Estimates for ideal, clean interfaces

Crystal & Theory & Remark & Ideal work of separation [J m-2] \\
\hline
NbIr$_{3}$(111) [Pm-3m] with a LaPt$_{2}$(111) [Fd-3m] overlayer & surrogate r2SCAN+rVV10 & - & 3.9 \\
Fd-3m NdPt2(100) on F-43m ZnSe(100) & surrogate r2SCAN+rVV10 & this method failed a lab check: work of separation & 2.1 \\
PbSb$_{2}$O$_{6}$(11-20) [P-31m] with an Ag$_{2}$O$_{3}$(010) [Fdd2] overlayer & surrogate r2SCAN+rVV10 & - & 1.8 \\
TaGe$_{2}$(10-10) [P6$_{2}$22] with a Ni$_{3}$P(101) [I-4] overlayer & surrogate r2SCAN+rVV10 & - & 3.3 \\
LaSb(100) [Fm-3m] with an Al(111) [Fm-3m] overlayer & surrogate r2SCAN+rVV10 & - & 1 \\
V$_{2}$MoO$_{8}$(010) [Cmm2] with a SrNbO$_{3}$(100) [Pnma] overlayer & surrogate r2SCAN+rVV10 & this method failed a lab check: work of separation & 3.1 \\
Cs(100) [Im-3m] with an YNi$_{2}$(111) [Fd-3m] overlayer & surrogate r2SCAN+rVV10 & - & 0.8 \\
AlNbO$_{4}$(001) [C2/m] with a LaCd(100) [Pm-3m] overlayer & surrogate r2SCAN+rVV10 & this method failed a lab check: work of separation & 1.2 \\
V$_{6}$Si$_{5}$(010) [Ibam] with a Co(10-10) [P6$_{3}$/mmc] overlayer & surrogate r2SCAN+rVV10 & - & 4.5 \\
NbRuSb(110) [F-43m] with a TaC(100) [Fm-3m] overlayer & surrogate r2SCAN+rVV10 & this method failed a lab check: work of separation & 2.2 \\
P63/mmc Mo2GaC(0001) on Fm-3m LaS(100) & surrogate r2SCAN+rVV10 & - & 2.3 \\
Fm-3m La(111) on R-3m B13C2(0001) & surrogate r2SCAN+rVV10 & - & 3.8 \\
AgGaS$_{2}$(101) [I-42d] with a Zr$_{2}$Si(101) [I4/mcm] overlayer & surrogate r2SCAN+rVV10 & this method failed a lab check: work of separation & 2.4 \\
KI(110) [Fm-3m] with an Al(100) [Fm-3m] overlayer & surrogate r2SCAN+rVV10 & this method failed a lab check: work of separation & 0.3 \\
Pr$_{2}$O$_{2}$S(0001) [P-3m1] with a NaInSe$_{2}$(01-12) [R-3m] overlayer & surrogate r2SCAN+rVV10 & - & 0.6 \\
RhF$_{3}$(10-14) [R-3c] with a TiSi(110) [Pnma] overlayer & surrogate r2SCAN+rVV10 & this method failed a lab check: work of separation & 3.9 \\
AgScSe$_{2}$(10-14) [P-3m1] with a LaCuO$_{3}$(01-12) [R-3c] overlayer & surrogate r2SCAN+rVV10 & this method failed a lab check: work of separation & 1.9 \\
RuSb$_{2}$(101) [Pnnm] with a SrMg(100) [Pm-3m] overlayer & surrogate r2SCAN+rVV10 & this method failed a lab check: work of separation & 2.1 \\
Bi$_{2}$Ir$_{2}$O$_{7}$(111) [Fd-3m] with a PtSe$_{2}$(0001) [P-3m1] overlayer & surrogate r2SCAN+rVV10 & - & 1.2 \\
Pnma Nb2C(100) on P6/mmm YSi2(10-11) & surrogate r2SCAN+rVV10 & - & 2.8 \\
LaAlO$_{3}$(110) [Pm-3m] with a ScTaO$_{4}$(110) [P2/c] overlayer & surrogate r2SCAN+rVV10 & - & 2.4 \\
P4/nmm TaMoN(001) on P41212 Ti5Si4(101) & surrogate r2SCAN+rVV10 & - & 2.4 \\
film of Ag(001) on Ca-terminated orthorhombic perovskite-structured CaSnO$_{3}$(010) & surrogate r2SCAN+rVV10 & this method failed a lab check: a work of adhesion's change between two substrates & 0.8 \\
BiInO$_{3}$(110) [Pna2$_{1}$] with a RuAl(100) [Pm-3m] overlayer & surrogate r2SCAN+rVV10 & this method failed a lab check: work of separation & 1.9 \\
Si$_{2}$N$_{2}$O(110) [Cmc2$_{1}$] with a LiZnN(110) [F-43m] overlayer & surrogate r2SCAN+rVV10 & - & 2.5 \\
LaCuOSe(100) [P4/nmm] with a Sr(10-11) [P6$_{3}$/mmc] overlayer & surrogate r2SCAN+rVV10 & this method failed a lab check: work of separation & 1.1 \\
Pnma ZrPtGe(001) on I4/mmm Ba2ZnN2(101) & surrogate r2SCAN+rVV10 & this method failed a lab check: work of separation & 2.1 \\
YNiSb(110) [F-43m] with a Mo(110) [Im-3m] overlayer & surrogate r2SCAN+rVV10 & this method failed a lab check: work of separation & 3.4 \\
I-42d CuAlS2(110) on Fd-3m MgSc2S4(110) & surrogate r2SCAN+rVV10 & - & 0.7 \\
Sr$_{3}$GeO(010) [Pnma] with a ZrO$_{2}$(100) [Pca2$_{1}$] overlayer & surrogate r2SCAN+rVV10 & - & 1.7 \\
BiOI(001) [P4/nmm] with an AuZn(110) [Pm-3m] overlayer & surrogate r2SCAN+rVV10 & this method failed a lab check: work of separation & 0.4 \\
Fm-3m HoAs(100) on P4/nmm LiOH(001) & surrogate r2SCAN+rVV10 & this method failed a lab check: work of separation & 0.5 \\